Properties predicted by machine learning for materials that may not exist

MgCdGa4S8 (P21/c) was studied in ML-r²SCAN+rVV10, where its effective mass of electrons equals 0.29 m_e.

Within ML-r²SCAN+rVV10, Ba6Hf5S12O4 (I4/mmm) is found to have an effective mass of electrons of 0.38 m_e.

CaPdTe (F-43m, no. 216) was studied in ML-r²SCAN+rVV10, where its effective mass of electrons equals 0.30 m_e.

Lu3Te2SeCl3 (Fddd, no. 70) was studied in ML-r²SCAN+rVV10, where its effective mass of electrons equals 0.51 m_e.